Estimates, from a fitted model

ML-estimated bandgap [eV]
Cs0.75Rb0.25H = 4.19
NiGa2Se4 = 1.17
Na2Sn2Se5 = 1.99
Lu0.37Ho0.63SbO4 = 4.14
Bi2Mo0.99W0.01O6 = 2.51
MnTl2Ge3Te8 = 0.74
BiOCl0.8I0.2 = 2.37
Li8Ir0.96Ru0.04O6 = 1.09